monoclinic Cl6GeKLa [C2] by ML-r²SCAN+U+rVV10 => average electron effective mass 21 m_e
monoclinic Cu13Ni3 [C2/m] by ML-r2SCAN => ωp 6.0 eV
interface of β-Al1.5Ga0.5O3 with β-Al1.25In0.5Ga0.25O3 grown on β-Al0.25Ga1.75O3(010) by an ML model of a dielectric-dependent hybrid+SOC (remark: this method failed a lab check) => CBM of β-Al1.25In0.5Ga0.25O3 relative to β-Al1.5Ga0.5O3 -1.1 eV
Th3Sb2As4O21 [R-3] by ML-r2SCAN => average electron effective mass 0.6 m_e
amorphous Al0.53Hf0.47O0.8N0.63 by ML-r²SCAN+rVV10 (remark: a learned potential made the glass) => mass density (ρ) 6.9 g cm⁻³
MgB2/Ge(110) by ML-r2SCAN => interfacial energy γ 0.9 J/m^2
amorphous C40H60 (density 2.086 g/cm³) by ML-r²SCAN+rVV10 (remark: a learned potential made the glass) => Young's modulus 199 GPa
RaScF5 [Cmcm], (010) surface by ML-r2SCAN => IP 8.7 eV